Surrogate-model predictions for real and hypothetical materials:

| Compound | Symmetry | Functional | Predicted least direct gap [eV] |
|---|---|---|---|
| CaMnO$_2$F | #147 | ML-HSE06 | 3.51 |
| Ba$_2$SrAl$_2$N$_4$ | #126 | ML-r²SCAN | 1.32 |
| C$_6$H$_{14}$Br$_8$O$_2$ | #15 | ML-r2SCAN+rVV10 | 2.44 |
| C$_8$H$_6$Ni$_2$O$_6$S$_3$ | #11 | ML-r2SCAN+rVV10 | 1.25 |
| LuSF | #225 | ML-r2SCAN+rVV10 | 2.67 |
| CaMnO$_2$ | #123 | ML-HSE06 | 3.80 |
| BaAg$_2$F$_4$ | #9 | ML-r²SCAN | 1.88 |
| CaLa$_2$Y$_2$CdO$_8$ | #2 | ML-r2SCAN+U | 3.82 |
| CsRe$_3$Se$_4$Cl$_2$ | #14 | ML-r2SCAN+rVV10 | 1.86 |
| BaGdCoTcO$_6$ | #7 | ML-r2SCAN+U | 1.44 |
| TlTc2F11 | Ibam | ML-r²SCAN | 2.07 |
| Si$_6$Ge$_5$ | #167 | ML-r²SCAN | 0.83 |
| tellurium diiodide | #164 | ML-HSE06 | 1.72 |
| BeZnGe$_2$As$_4$ | #82 | ML-GW (G0W0@r2SCAN) | 1.51 |
| RbAgZrSe3 | P21/m | ML-HSE06 | 1.26 |
| Li$_2$CdGeTe$_4$ | #121 | ML-HSE06+D3 | 1.52 |
| Mg2ZrO4 | P-3m1 | ML-HSE06 | 5.32 |
| CoTi(SeO4)3 | Cc | ML-HSE06 | 3.44 |
| Cu$_2$GaAlTe$_2$S$_2$ | #5 | ML-HSE06 | 1.90 |
| C14H15Cl2N3Zn | P-1 | ML-r2SCAN+rVV10 | 2.60 |
| Li$_2$Te$_2$Pd$_3$O$_8$ | #71 | ML-HSE06 | 2.05 |
| La$_3$PS$_3$ | #174 | ML-r²SCAN | 0.97 |
| Au$_2$In$_2$Se$_3$S | #5 | ML-r2SCAN+rVV10 | 1.65 |
| NaLi$_2$PS$_4$ | #121 | ML-r²SCAN | 2.91 |